Rough figures, taken from calculations and perturbed at random

Crystal  Space group  System  Theory  (3-/4-) defect level below the bottom of the conduction band [eV]
HfO2  Pca21  C on O's site next to Ti on Hf's site  approximate HSE  0.44